Surrogate-model predictions for materials that may not exist:

When amorphous Si75Ca14B7H4 (density 2.348 g/cm³) is calculated with ML-DFT (r2SCAN) (remark: a learned potential made the glass), the static dielectric constant is 17.3. When amorphous Ti69Al31 oxide is calculated with ML-DFT (r2SCAN) (remark: a learned potential made the glass), the static dielectric constant is 22.2. When amorphous Mg39Al32Si29 oxide is calculated with ML-DFT (r2SCAN) (remark: a learned potential made the glass), the static dielectric constant is 7.6. We ran ML-DFT (r2SCAN) on amorphous Si31N31H26C12 (density 2.658 g/cm³) (remark: a learned potential made the glass) and found that its static dielectric constant is 7.6. When amorphous 67In2O3–33Nb2O5 (mol%) is calculated with ML-DFT (r2SCAN) (remark: a learned potential made the glass), the static dielectric constant is 19.3. When amorphous Nb71Ga29 oxide is calculated with ML-DFT (r2SCAN) (remark: a learned potential made the glass), the static dielectric constant is 17.6. We ran ML-DFT (r2SCAN) on amorphous Mo56Ta33Ti11 oxide (remark: a learned potential made the glass) and found that its static dielectric constant is 16.6. We ran ML-DFT (r2SCAN) on amorphous 63.9B2O3–29.5CaO–6.6SiO2 (mol%) (remark: a learned potential made the glass) and found that its static dielectric constant is 5.69. We ran ML-DFT (r2SCAN) on amorphous Al53Si31Ca16 oxide (remark: a learned potential made the glass) and found that its static dielectric constant is 7.37. We ran ML-DFT (r2SCAN) on amorphous Ga61Ge7Se32 (remark: a learned potential made the glass) and found that its static dielectric constant is 17.9. We ran ML-DFT (r2SCAN) on amorphous Sb41In9Te50 (remark: a learned potential made the glass) and found that its static dielectric constant is 41.3. When amorphous Si51Ti23P17Zr9 oxide is calculated with ML-DFT (r2SCAN) (remark: a learned potential made the glass), the static dielectric constant is 6.84.